{"compound": "CoNiV₂", "space_group": "P4/mmm", "method": "ML-DFT (r2SCAN)", "plasma frequency ωp [eV]": 5.45}
{"compound": "Pt₂IrNi₆AlMn", "space_group": "I-4m2", "method": "ML-DFT (r2SCAN)", "plasma frequency ωp [eV]": 3.89}
{"compound": "Zn₂Rh", "space_group": "I4₁/amd", "method": "ML-DFT (r2SCAN)", "plasma frequency ωp [eV]": 4.71}
{"compound": "Fe₄Ga₉In₃", "space_group": "P4/mnc", "method": "ML-r2SCAN, from the Fermi surface", "mean plasma frequency [eV]": 2.11}